Rough figures, taken from calculations and perturbed at random

{"compound": "bixbyite In2O3", "system": "Si at a site normally held by In paired with a single In vacancy at nearest-neighbour distance", "method": "approximate HSE06", "remark": "the host may rearrange around Si_In–v_In(+2); the host may rearrange around Si_In–v_In(+1)", "thermodynamic charge transition level (+2/+1) from the valence band [eV]": 0.17}
{"compound": "hafnon, HfSiO4", "system": "interstitial N [-3]", "method": "approximate r2SCAN", "migration energy (along [0 1 0]) [eV]": 1.52}
{"compound": "monoclinic HfO2", "system": "Al on Hf's site next to F on O's site", "method": "approximate HSE06", "binding energy for all-neutral constituents [eV]": 5.83}
{"compound": "wurtzite GaN", "system": "Mn on Ga's site next to P on N's site", "method": "approximate HSE06", "binding energy (positive if they attract) (between neutral defects) [eV]": 0.16}
{"compound": "4H-SiC", "system": "interstitial C adjacent to an interstitial F atom", "method": "approximate HSE06", "remark": "the host may rearrange around C_i–F_i(+1); the host may rearrange around C_i–F_i(0)", "transition level above valence band (+1/0) [eV]": 1.48}
{"compound": "wurtzite AlN", "system": "Zn substituting for Al paired with Hf at a site normally held by Al at nearest-neighbour distance", "method": "approximate HSE06", "transition level above valence band (0/-1) [eV]": 5.44}
{"compound": "monoclinic ZrO2", "space_group": "P21/c", "system": "La on Zr's site next to N on O's site", "method": "approximate HSE06", "neutral-state association energy [eV]": 1.91}
{"compound": "β-Ga2O3", "system": "extra, interstitial H atom beside C in place of one O atom", "method": "approximate HSE06", "remark": "C_O–H_i(+5) may not be converged; the host may rearrange around C_O–H_i(+5)", "binding energy (positive if they attract) (C_O(+4) + H_i(+1) → C_O–H_i(+5)) [eV]": -1.62}